# Surrogate-model predictions for possibly hypothetical materials

orthorhombic FeLi₂Os₁₂Pd₆V₃ [Pmmm, #47] | ML-r2SCAN meta-GGA | shear modulus 124 GPa
tetragonal As₄Ba₂Cu₃Zn [P4̄m2, #115] | ML-r2SCAN+rVV10 | plasma frequency 4.28 eV
monolayer SnO on VS2 | ML-r2SCAN+rVV10 with HSE06 band edges (remark: this method failed a lab check) | electron barrier 2.99 eV
monoclinic selenium monosulfide (SeS) [C2, #5] | ML-r2SCAN and r2SCAN+rVV10 | static permittivity 7.3